# Neural-network predictions for real and hypothetical materials (not first-principles results)

We ran ML-GGA-PBEsol on the (20$\bar{1}$) surface of Ca$_2$Cu$_3$Ge$_2$ [C2/m, #12] and found that its work function Φ is 2.73 eV.
We ran ML-r²SCAN on the (210) surface of LiSn$_4$Se$_4$S$_4$ [F$\bar{4}$3m, #216] and found that its work function Φ is 4.97 eV.
We ran ML-r2SCAN with HSE06 band edges on Li vacancy in LiHo3Sn2O8F2 [C2/c] (remark: further charges may be stable; 4f levels left out) and found that its ε(0/-) − E$_v$ is 1.26 eV.
When the point defect $\mathrm{H_{i}}$ in dibismuth trimolybdenum dodecaoxide [P2$_1$/c, #14] is calculated with an ML model of the study of a defect (r2SCAN, against HSE06's band edges) (remark: further charges may be stable), the ΔH$_f$ of the defect at E$_F$ = E$_{VBM}$ + E$_g$/2 in its most favorable growth limit is -0.13 eV.
We ran ML-r²SCAN on NiIn$_2$ZrO$_6$ [R3, #146] and found that its m$_e$* is 0.35 mₑ.
We ran ML-DD-r2SCANH with spin-orbit coupling on thallium metavanadate [Pnma, #62] and found that its predicted band gap is 4.47 eV.
We ran ML-r²SCAN on the (0001) surface of Sc8TiGe6 [R-3] and found that its work function Φ is 3.05 eV.
We ran ML-r²SCAN on the point defect $\mathrm{Vac_{Ga}}^{0}$ in VGa$_3$ [Pm$\bar{3}$m, #221] (gallium chemical potential at its upper limit) and found that its defect formation energy is 0.11 eV.
When GaNi$_{12}$B$_2$P$_3$ [Pm, #6] is calculated with ML-HSE, the predicted band gap is 0.00 eV.
When Ga$_2$GeS [I$\bar{4}$2d, #122] is calculated with ML-r2SCAN+rVV10, the Tr(κ$_L$)/3 of the isotopically pure material at room temperature (BTE, r2SCAN functional) is 10.6 W/mK.
We ran ML-r2SCAN with HSE06's shift on amorphous Ga21Ge12Te67 (remark: a learned potential made the glass; this method failed a lab check) and found that its predicted optical band gap E$_g$ from the Tauc plot is 0.68 eV.
We ran ML-r²SCAN on an amorphous SiO$_2$/HfO$_2$ gate stack with 75% Dy–25% Pm oxide dipole layer (remark: a learned potential made the glass; this method failed a lab check; the HfO2 is largely crystalline) and found that its threshold voltage shift is -0.430 V.
We ran ML-r²SCAN on LaMg$_{13}$Zn$_2$NiIr$_2$Pd$_2$ [P4/nmm, #129] and found that its predicted band gap is 0.00 eV.
We ran ML-r²SCAN on MgZrIr [Pnma, #62] and found that its Drude plasma energy ħΩ_p is 3.42 eV.
When amorphous Zn41Se31Si28 oxide is calculated with ML-r2SCAN+rVV10 (remark: a learned potential made the glass), the Young's modulus E is 56 GPa.
When Sr in Ag at 700 K is calculated with ML-r²SCAN, the intergranular segregation free energy is -0.87 eV.
When Nb4N5 on β-Ga2O3(100) is calculated with ML-r2SCAN with HSE06 band edges (remark: this method failed a lab check), the E$_c$ − E$_F$ at the interface is 0.30 eV.
We ran ML-GGA-PBEsol on Co$_5$Pt$_4$ [I4/mmm, #139] and found that its bulk resistivity at room temperature is 5.5 μΩ cm.
We ran ML-r²SCAN on a-Al$_2$O$_3$ with a crystalline Ir$_3$Ni metal gate (remark: a learned potential made the glass; this method failed a lab check) and found that its eWF is 5.25 eV.
We ran ML-r2SCAN+rVV10 with HSE06 band edges on CuZn(110) on Si3N4(0001) (β-silicon nitride structure) and found that its E$_c$ − E$_F$ at the interface is 3.78 eV.
We ran ML-r2SCAN+rVV10 on a film of rhombohedral Sb(0001) on α2-Ti$_3$Al(10$\bar{1}$0) (remark: this method failed a lab check) and found that its work of separation is 2.24 J/m².
When a film of a-La$_{0.6}$Y$_{0.4}$O$_{1.5}$ on GaN is calculated with ML-r2SCAN with hybrid band edges (remark: a learned potential made the glass; this method failed a lab check), the electron barrier from the semiconductor into the insulator is 1.61 eV.
We ran ML-HSE on the point defect $\mathrm{Sb_{i}}$ in K$_6$Na$_3$Al$_{15}$Ga$_{13}$Sb$_{31}$ [P6$_3$/mmc, #194] (remark: further charges may be stable) and found that its ε(+/0) − E$_v$ is 0.36 eV.
When Zn$_2$VO$_4$ [C2/m, #12] is calculated with ML-HSE06, on the structure from r2SCAN+U, the high-frequency relative permittivity is 4.88.